# ML estimates for possibly hypothetical materials (not simulated directly)

1. Y17As6SbS36 in P1: ML-r2SCANh estimated bandgap 2.2 eV
2. tetragonal ordered LaAl0.5Ga1.5ZnSe5 in I-4: ML-r2SCAN, quasi-harmonic to first order r²SCAN orientation-averaged coefficient of linear thermal expansion at 300 K 12 ×10⁻⁶ K⁻¹
3. rhombohedral BaMn3S4 in R-3m, Mn vacancy: ML-HSE06 (remark: further charges may be stable) transition level ε(+/0) measured from the VBM 0.1 eV
4. B12GeO20 in I23, (110) surface: ML-r²SCAN E_surf 0.3 J/m2